Estimated by a model fitted to DFT

We ran surrogate HSE06 on a Mg_B substitution paired with yttrium at a boron site in bulk hexagonal BN (remark: shallow levels aren't counted) and found that its energy of the +1/0 transition above the valence band top is 1.49 eV.
When the 1NN complex of the W_Hf substitutional defect with W occupying one Hf site in monoclinic HfO2 is calculated with ML-HSE06 (remark: shallow levels aren't counted), the -2/-3 level relative to the VBM is 5.51 eV.
When one Y atom in place of a host Ga atom as a nearest neighbour of one K atom in place of a host Ga atom in β-Ga2O3 is calculated with ML-predicted HSE06 (remark: shallow levels aren't counted), the position of the +1/0 level above the VBM is 0.63 eV.
We ran ML-estimated HSE06 on Y at a site normally held by Al and substitutional Mo on the Al site side by side in α-Al2O3 (remark: shallow levels aren't counted) and found that its thermodynamic charge transition level (-2/-3) from the valence band is 8.04 eV.